This document contains no calculations or measurements, only machine-learned estimates of what each named method would give. Some random noise has been added.

The value we adopt for the ML-HSE06 pairing energy (isolated neutral defects minus neutral pair, positive if bound) of SiGe, ordered as zinc blende (the real alloy is random) with As at a site normally held by Si sitting right next to a single B atom replacing Si is 1.3 eV.
System: the AsIn3V cluster in Ge (Fd-3m) (remark: all defects neutral); functional: ML-HSE06; overall binding energy: 4.16 eV.
If ML-HSE06 is used for a single Na interstitial in the first coordination shell of Sr occupying one Si site in Si, the resulting association energy (energy released on pairing, with all species neutral) is 2.13 eV.
With exchange and correlation described by ML-HSE06, the capture energy (drop in energy on adding one neutral interstitial to the neutral cluster) for a cluster of one Mg substituted next to a vacancy in germanium after capturing S at an interstitial site is 3.6 eV.
Q: What is the ML-HSE06 neutral-pair binding energy (positive when the pair is more stable than its separate neutral parts) for silicon containing the Y-on-Si substitution and Au on a host lattice site as nearest neighbours? A: 1.5 eV.
We report the ML-HSE06 trapping energy (energy released when the neutral cluster binds one more neutral interstitial) for the Mg3V complex in germanium after capturing a single Na interstitial as 1.6 eV.
Using ML-HSE06, we find that the total vacancy-dopant binding energy for a vacancy whose nearest neighbours include one Ge and two Sn in silicon (remark: all defects neutral) is about 1.97 eV.
Our ML-HSE06 estimate of the neutral complex binding energy for an interstitial Cu atom and one P atom in place of a host Ge atom on neighbouring sites in SiGe is 0.2 eV.
At the ML-HSE06 level, the neutral-pair binding energy for one Na atom in an interstitial position directly beside one Ag atom in place of a host Si atom in silicon is 1.3 eV.
What does ML-HSE06 give for the neutral-state binding energy of the Au-on-Si substitution directly beside the Re_Si substitutional defect in SiGe (F-43m)? 0.5 eV.
For the neutral binding energy (referenced to the two isolated neutral defects, positive if pairing is favoured) for interstitial H directly beside Ta at a site normally held by Si in SiGe, ordered as zinc blende (the real alloy is random), the ML-HSE06 value is 1.62 eV.
